Output of a DFT surrogate.

Task: estimate the ML model of the study of adsorption in HSE06 (starting from r2SCAN's structures) result for the (11-20) surface of Tl3VO7 (R3m).
Answer: E_ads(H) from HSE06 -1.76 eV

Q: What does ML-RPBE give for the (102) surface of AgMg2InO4 (I-42m)?
A: The ΔE_O (RPBE) is 2.44 eV.

Q: What does an ML model of the study of adsorption in HSE06 (starting from r2SCAN's structures) give for the (0 4 1) surface of La2InSn5 (Pbam)?
A: The adsorption energy E_ads of OH calculated with the HSE06 hybrid functional is -0.82 eV.

Task: estimate the ML-RPBE result for the (01-13) surface of Ba2MgIn6 (P-3m1).
Answer: ΔE_CO* (RPBE) -0.32 eV

Task: estimate the ML-RPBE result for the (10-14) surface of TiCrC2 (R-3m).
Answer: ΔE_O (RPBE) 0.22 eV

Q: What does ML-r²SCAN give for the (2 1 0) surface of CaY4MgIn6O7 (P4/mmm)?
A: The meta-GGA (r2SCAN) adsorption energy for *H is -0.33 eV.

Task: estimate the ML-RPBE result for the (11-21) surface of ZrReTa (P-62m).
Answer: ΔE_N (RPBE) -2.62 eV

Q: What does ML-RPBE give for the (1 0 2) surface of Nb5OSb2 (I4/mcm)?
A: The ΔE_OH* (RPBE) is -1.66 eV.

Q: What does ML-RPBE give for the (0 0 1) surface of MgRh2Te3 (P21)?
A: The ΔE_H (RPBE) is 0.02 eV.

Q: What does ML-RPBE give for the (0 0 1) surface of Zn3Al (Pmmn)?
A: The ΔE_S (RPBE) is -0.72 eV.

Q: What does an ML model of the study of adsorption in HSE06 (starting from r2SCAN's structures) give for the (1 3 -1) surface of Cr5CaAu4 (C2/m)?
A: The E_ads(O) from HSE06 is -1.23 eV.

Q: What does an ML model of the study of adsorption in HSE06+D4 (starting from r2SCAN+rVV10's structures) give for the (1 0 0) surface of Sc3Ga (P2/m)?
A: The ΔE_S* (HSE06+D4) is -3.88 eV.

Task: estimate the ML-RPBE result for the (1 3 2) surface of MnCo10Zn4Al5 (I4/m).
Answer: ΔE_O (RPBE) -0.58 eV

Q: What does an ML model of the study of adsorption in HSE06 (starting from r2SCAN's structures) give for the (100) surface of CaCu4Bi2 (I4/mcm)?
A: The E_ads(H) from HSE06 is -0.04 eV.

Q: What does an ML model of the study of adsorption in HSE06 (starting from r2SCAN's structures) give for the (1 0 5) surface of Rh2Ge2Au (I4/mmm)?
A: The E_ads(S) from HSE06 is -0.72 eV.

Task: estimate the ML-r²SCAN result for the (101) surface of ZrCaSi (Pnma).
Answer: meta-GGA (r2SCAN) adsorption energy for *H -1.16 eV

Q: What does ML-r²SCAN give for the (112) surface of VNi6Ga (P4/mmm)?
A: The meta-GGA (r2SCAN) adsorption energy for *H is -0.98 eV.

Task: estimate the ML model of the study of adsorption in HSE06+D4 (starting from r2SCAN's structures) result for the (0 1 1) surface of Ce7ThZr4O24 (Immm).
Answer: ΔE_O* (HSE06+D4) 3.19 eV

Task: estimate the ML-r²SCAN result for the (3 0 -1) surface of Hf3O4 (P21).
Answer: ΔE_ads(OOH) at the r²SCAN level 1.40 eV

Q: What does ML-r²SCAN give for the (0 0 1) surface of Mn3Zn3Fe26 (C2/m)?
A: The ΔE_ads(CO) at the r²SCAN level is -1.48 eV.

Task: estimate the ML model of the study of adsorption in HSE06 (starting from r2SCAN+rVV10's structures) result for the (0 4 1) surface of Sr5In2Se6 (Pbam).
Answer: E_ads(S) from HSE06 -0.67 eV

Q: What does ML-r²SCAN give for the (10-10) surface of ZrCoAs2 (P-3m1)?
A: The meta-GGA (r2SCAN) adsorption energy for *H is -0.48 eV.

Task: estimate the ML-r²SCAN result for the (112) surface of CrAl2Rh (P4/mmm).
Answer: meta-GGA (r2SCAN) adsorption energy for *O -1.62 eV

Task: estimate the ML-BEEF-vdW, on RPBE's structures result for the (1 1 0) surface of TiNiGe2 (Cmcm).
Answer: energy of adsorption Ead of sulfur at the BEEF-vdW level -1.51 eV

Task: estimate the ML model of the study of adsorption in HSE06 (starting from r2SCAN's structures) result for the (10-11) surface of TiV2HgC2 (P63/mmc).
Answer: E_ads(H) from HSE06 -1.05 eV

Q: What does ML-RPBE give for the (0 0 1) surface of Ni4Mg3Bi (P4/nmm)?
A: The ΔE_H (RPBE) is 0.05 eV.

Q: What does an ML model of the study of adsorption in HSE06+D4 (starting from r2SCAN's structures) give for the (0 1 0) surface of CsBiO2 (C2/c)?
A: The ΔE_H* (HSE06+D4) is 0.54 eV.

Q: What does ML-RPBE give for the (0 1 3) surface of TaZn2 (Pnma)?
A: The ΔE_H (RPBE) is -0.64 eV.

Q: What does ML-r²SCAN give for the (3 1 1) surface of W3Zn3C (Fd-3m)?
A: The meta-GGA (r2SCAN) adsorption energy for *N is -2.23 eV.

Q: What does ML-BEEF-vdW, on RPBE's structures give for the (1 1 1) surface of ZrAl7 (Fm-3m)?
A: The energy of adsorption Ead of sulfur at the BEEF-vdW level is -1.74 eV.

Q: What does ML-RPBE give for the (10-12) surface of ZrAl2V5Ni2Ir (P-6m2)?
A: The ΔE_HCOO* (RPBE) is -2.89 eV.

Q: What does ML-RPBE give for the (001) surface of Rb2Zr6O13 (C2/m)?
A: The ΔE_H (RPBE) is 1.22 eV.